This document contains no calculations or measurements, only machine-learned estimates of what each named method would give. Some random noise has been added.

The surrogate r2SCAN value of the segregation energy (negative when the best interface site is more stable than a site inside the semiconductor) for the N interstitial sitting between the Ni2Si (Co2Si type) film and the SiGe(001) surface (remark: an idealized interface) is about -2.1 eV.
Within surrogate HSE06, the defect-pair binding energy for an adsorbed Hf atom as a nearest neighbour of an adsorbed Ru atom in monolayer MoTe2 (remark: all defects neutral) comes to 2.4 eV.
The surrogate r2SCAN segregation energy per dopant atom for C at a site normally held by Si at the interface of IrO2 on Si(111) (remark: an idealized interface) is -2.0 eV.
Entry for one Li atom in an interstitial position at the ErAu (relaxed from COD 1510124)/Si(111) interface (remark: an idealized interface): surrogate r2SCAN interface segregation energy (referenced to the dopant inside the semiconductor, negative if the best interface site attracts it) = -0.5 eV.
For the neutral binding energy (referenced to the two isolated neutral defects, positive if pairing is favoured) for the 1NN complex of the B interstitial with a single vanadium atom replacing Ge in SiGe, ordered as zinc blende (the real alloy is random), the surrogate HSE06 value is 1.98 eV.
In the case of the nearest-neighbour pair of a single Br atom replacing O and one N atom in place of a host O atom in Sc2O3 (Ia-3), the association energy (energy released on pairing, with all species neutral) from surrogate HSE06 is 3.8 eV.
For the interfacial work of separation of a film of Ni(001) on LiF(110) (rock salt structure) with 0.50 ML of F at the interface (remark: not checked against measurements), surrogate r2SCAN yields about 0.4 J/m2.
The solute segregation energy (energy with the dopant at its preferred interface site less that with it in the semiconductor) obtained with surrogate r2SCAN for the LaSi/Ge(110) heterointerface hosting substitutional Te on the Ge site (remark: an idealized interface) is -2.53 eV.
The surrogate HSE06 functional places the association energy (energy released on pairing, with all species neutral) for Au at an interstitial site next to the Ru interstitial in silicon at 0.4 eV.
The entry for silicon containing Cu substituting for Si and Cr on the Si sublattice as nearest neighbours (remark: all defects neutral) records the surrogate HSE06 binding energy as 0.96 eV.
In this work, the work of separation (relaxed, with the impurity staying on whichever surface gives the lower energy) for an overlayer of Pd(001) on tugarinovite-type MoO2(100) with S impurities at 8.5e14 cm⁻² at the buried interface (remark: not checked against measurements) at the surrogate r2SCAN level is 0.7 J/m².
In the case of Ge (Fd-3m) containing a single B interstitial attached to a single InV defect (remark: all defects neutral), the interstitial-to-cluster binding energy from surrogate HSE06 is 5.03 eV.
The entry for an extra Ag atom between lattice sites and Sb at a site normally held by Si in adjacent positions in the 4H-SiC lattice records the surrogate HSE06 neutral-state binding energy as 0.08 eV.
The surrogate HSE06 prediction for the binding energy (energy released when two neutral defects form a neutral pair) of an extra W atom between lattice sites and a single In atom replacing Ge on neighbouring sites in germanium is 1.0 eV.
